Estimated by a model fitted to DFT

[ML-r2SCAN+rVV10] trigonal IrGe4 (10-10)/hexagonal Ti3AlC2 (0001): interfacial work of separation = 4 J/m²
[ML-r2SCAN+rVV10] Fm-3m Ir(110) on P63/mmc V2AlC(0001): interfacial work of separation = 6.22 J/m²
[ML-r2SCAN+rVV10] orthorhombic ZrGe (001)/SnSe (100) [Pnma] (remark: this method failed a lab check: work of separation): interfacial work of separation = 0.84 J/m²
[ML-r2SCAN+rVV10] hexagonal TaB2 (0001)/rhombohedral RbErO2 (0001) (remark: this method failed a lab check: work of separation): interfacial work of separation = 0.53 J/m²
[ML-r2SCAN+rVV10] cubic Nb3Sn (111)/cubic PrMg (100): interfacial work of separation = 2.58 J/m²
[ML-r2SCAN+rVV10] orthorhombic NiB (111)/rhombohedral SmSI (0001) (remark: this method failed a lab check: work of separation): interfacial work of separation = 0.27 J/m²
[ML-r2SCAN+rVV10] orthorhombic MgSiN2 (010)/tetragonal TmOI (001): interfacial work of separation = 0.27 J/m²
[ML-r2SCAN+rVV10] cubic RhSi (111)/tetragonal Nb3B2 (110): interfacial work of separation = 4.6 J/m²
[ML-r2SCAN+rVV10] cubic ZrW2 (110)/orthorhombic Ca3SiO (100) (remark: this method failed a lab check: work of separation): interfacial work of separation = 1.84 J/m²
[ML-r2SCAN+rVV10] cubic V3Sb (110)/hexagonal YGa2 (11-20): interfacial work of separation = 3.69 J/m²
[ML-r2SCAN+rVV10] hexagonal CdSe (10-10)/orthorhombic Ag2GeS3 (100): interfacial work of separation = 0.37 J/m²
[ML-r2SCAN+rVV10] cubic InP (110)/tetragonal AgLaOS (102): interfacial work of separation = 0.77 J/m²